Estimates, from a fitted model

compound | ML-estimated elastic constant C33 [GPa]
Sr2Hf2Mn3N6 | 250
Dy3Co29Ga4Al10 | 260
DyAsSe4 | 77
LiSi6 | 140
Si2Pd (space group I41/acd) | 210
GdBaAsO | 90
AsInS4 | 39
BaSr(CO3)2 | 80
RbNaSO4 | 71
Re0.28P0.72 | 390
CaLaClF4 | 110
Ca3TlI3F4 | 28
MnClF | 70
LaAlS3 | 140
Ca8GaPPt2O16 | 210
Na5Tl2 | 30
CeCoGa (space group P-62m) | 120
In0.08Si0.02Al0.018Ga0.882N (space group P63mc) | 350
As0.9P0.1 | 50
F2 | 11
Be2PbO4 | 290
NbRe2Si2 | 400
CdSi2 | 130
HoNi2B2Te | 200